compound & symmetry & theory & remark & result \\
\hline
a-S$_{44}$Sn$_{24}$Te$_{32}$ & - & ML-r2SCAN with HSE06's shift & a learned potential made the glass; this method failed a lab check & predicted E$_{g}$ (Tauc) 0.70 eV \\
NaScP$_{2}$S$_{7}$ & P2$_{1}$/c & ML-HSE & - & predicted bandgap 3.42 eV \\